Calculated results with some random noise added

silicon, substitutional In on the Si site and Au on the Si sublattice on neighbouring sites
functional: approximate HSE06
binding energy (attraction positive) for Au_Si(0) + In_Si(-1) → Au_Si–In_Si(-1): 1.08 eV

monoclinic HfO2 (space group P21/c), V_Hf-V_O pair
functional: approximate HSE06
remark: the host may rearrange around v_Hf–v_O(0); the host may rearrange around v_Hf(-2)
fixed-charge binding energy for v_Hf(-2) + v_O(+2) → v_Hf–v_O(0): 2.62 eV